ML estimates for known or invented materials (not simulated directly).

BaBi₂Sn₂ (No. 166), (0001) surface plane by ML-r2SCAN -> surface energy 0.23 J/m²
cuprite (Cu₂O), substitutional Ni impurity at the Cu site, at the chemical potential limit most favorable to the defect by ML-r2SCAN with HSE06 band edges (remark: further charges may be stable) -> ΔHf (EF = E_VBM + Eg/2) 1.22 eV
AlMg₂NaS₄ (No. 121), neutral S vacancy defect, S-rich limit by ML-r2SCAN -> ΔEf 4.39 eV
glassy tungsten-silicon-nitrogen (10 at.% W, 80 at.% Si and 10 at.% N, ρ = 2.336 g/cm³) by ML-r2SCAN+rVV10 (remark: a learned potential made the glass) -> Young modulus 128 GPa
Y2RuAl3 (P63/mmc) by ML-r2SCAN -> estimated bandgap 0.00 eV
FHfO₃Sc (No. 142) by ML-r2SCAN+rVV10 -> incompressibility 178 GPa
AgO₃V (No. 8), O interstitial by ML-HSE06 (remark: further charges may be stable) -> (+/0) CTL above the VBM 0.69 eV
HfGa₃/Si(110) Schottky contact, with S segregation by ML-r2SCAN -> interfacial energy σ 0.72 J/m²